Rough figures, taken from calculations and perturbed at random

According to approximate HSE06, a Cu_i interstitial beside a Ga_Al substitution in corundum (Al2O3) has a ε(+3/+2) − E_V of 1.24 eV.
At the approximate HSE06 level, C on O's site next to Ca on Ga's site in monoclinic Ga2O3 shows a ε(0/-2) − E_V of 3.43 eV.
At the approximate HSE06 level, a nearest-neighbor pair of a missing O atom and an Y atom occupying a Hf site in Hf0.5Zr0.5O2 in hafnia's polar orthorhombic form, with Hf and Zr in alternate (001) planes shows a transition level above valence band (0/-1) of 4.34 eV.
At the approximate HSE06 level, C substituting for Ga next to substitutional P on the N sublattice in wurtzite GaN in P63mc (remark: C_Ga–P_N(+5) may not be converged; C_Ga–P_N(+1) can rearrange into a lower defect; C_Ga–P_N can rearrange into a lower defect) shows a +5/+1 thermodynamic level (from VBM) of 0.78 eV.
According to approximate HSE06, the Al_Hf-V_O complex in polar orthorhombic HfO2 in Pca21 has a -1/-3 charge-state transition energy above the VBM of 5.46 eV.
According to approximate HSE06, a nearest-neighbor pair of B on the Si site and As at a Si site in α-quartz SiO2 has a ε(+1/0) − E_V of 0.33 eV.